# Properties predicted by machine learning (not first-principles results)

[an ML model of a dielectric-dependent hybrid+SOC] junction between β-(AlₓGa₁₋ₓ)₂O₃ (x = 0.75) and β-(AlₓIn₁₋ₓ)₂O₃ (x = 0.75), pseudomorphic on β-Ga₂O₃(001) (remark: this method failed a lab check): conduction band offset ΔEc (positive if lower in β-Al₁.₅Ga₀.₅O₃) = -0.44 eV
[ML-r²SCAN] BaLa5S8 (space group F-43m): resistivity ρ at 300 K = 221 μΩ·cm
[ML-RPBE] BiMgNa₇ (space group P3m1), (0001) surface: N adsorption energy (RPBE) = 0.51 eV
[ML-r²SCAN] C₄Hf₃Ni (space group Immm), neutral Hf vacancy, in the hafnium-rich limit: formation energy = 5.75 eV
[ML-r²SCAN] Cd₆F₃₀Mg₄Zn₅ (space group P3̄): electronic part of the relative permittivity at the r²SCAN level = 2.43
[ML-r²SCAN] ZrAl6Co9Ge9 (space group P63/mmc): modulus of elasticity in shear = 101 GPa
[ML-r²SCAN+rVV10 with HSE06 band edges] Pd(100) contact to SnO monolayer (remark: this method failed a lab check): Ec − EF at the interface = 2.08 eV
[ML-r²SCAN+rVV10] a-Al₀.₈₁B₀.₁₁Ca₀.₀₈Ox (remark: a learned potential made the glass): modulus of elasticity = 133 GPa